# A fitted model's guesses for possibly hypothetical materials

Within ML-r²SCAN+rVV10 with HSE06 band edges, F-43m CdTe(110) on F-43m SiC(110) is found to have a VBO (CdTe relative to SiC) of 0.65 eV.
Within ML-r2SCAN, crystalline Ir on top of amorphous HfSiO4 (remark: a learned potential made the glass; this method failed a lab check) is found to have an effective work function of 5.41 eV.
cubic nickel iridium aluminum silicide (Ni4Ir3Al4Si4) (space group P-43m, cubic) was studied in ML-r2SCAN, where its formation energy per atom equals -0.68 eV/atom.
Within ML-r²SCAN+rVV10, rhombohedral strontium sodium tin chloride (SrNa2SnCl6) (space group R3, rhombohedral) is found to have a CBM effective mass of 1.66 mₑ.
Substitutional Mg on the Ga site (MgGa) in orthorhombic gallium aluminum phosphide (Ga3AlP4) (space group Fdd2, orthorhombic) was studied in ML-HSE06 (remark: further charges may be stable), where its acceptor ionization energy (-1/0) equals 0.05 eV.
Within ML-r2SCAN, orthorhombic calcium gadolinium oxide (CaGd2O4) (space group Cmcm, orthorhombic) (temperature: 300) is found to have an isotopically pure average lattice thermal conductivity at room temperature (r2SCAN, BTE) of 4.1 W/m-K.
a NaAlF4 (010) (Cmcm)/Bi2Se3 (0001) (R-3m) heterostructure was studied in ML-r²SCAN+rVV10 with HSE06 band edges, where its VBO (NaAlF4 relative to Bi2Se3) equals -3.98 eV.
Ba2GaSiSbON2 (space group P4/nmm) was studied in ML-r2SCAN, where its formation energy per atom equals -1.33 eV/atom.